Rough figures, taken from calculations and perturbed at random

Q: What does approximate HSE06 give for La on Hf's site next to a vacancy of O in m-HfO2?
A: The reaction energy gain for La_Hf(0) + v_O(+2) → La_Hf–v_O(+2) is 0.95 eV.

Task: estimate the approximate HSE06 result for C at a site normally held by B and a single Mg atom replacing B side by side in h-BN (P63/mmc).
Answer: fixed-charge binding energy for C_B(+1) + Mg_B(-1) → C_B–Mg_B(0) 2.03 eV

Task: estimate the approximate HSE06 result for a nearest-neighbor pair of a hydrogen interstitial and hafnium substituting for aluminum in θ-Al2O3.
Answer: binding energy for Hf_Al(+1) + H_i(+1) → Hf_Al–H_i(+2) -0.54 eV

Q: What does approximate HSE06 give for a single Be atom replacing Al directly beside substitutional Zr on the Al site in w-AlN?
A: The transition level above valence band (0/-1) is 4.54 eV.

Task: estimate the approximate HSE06 result for nitrogen replacing a carbon atom next to a P_Si substitution in 3C-SiC.
Answer: binding energy of the 0 complex -1.29 eV

Task: estimate the approximate HSE06 result for the Ge_Ga substitutional defect in the first coordination shell of substitutional F on the O site in monoclinic Ga2O3.
Answer: binding energy (positive if they attract) (F_O(+1) + Ge_Ga(+1) → F_O–Ge_Ga(+2)) -0.97 eV